Estimates, from a fitted model

Columns: ML-estimated static dielectric constant; ML-estimated bulk modulus [gigapascals]; ML-estimated characteristic Debye temperature [K]
Sr3NdTa3O12 = 28 126 400
HoTeClO4 [C2/m, No. 12] = 9 65 290
RbLuCdTe3 = 12 20.9 140
CaPO2N = 10 91 550
Al2Si4Pd2O15 = 5.7 85 550
NbO4V = 37 181 540
Sc5Cl9 = 7.7 24.2 270
Ca0.5Sr0.5V3O7 = 7.1 52 430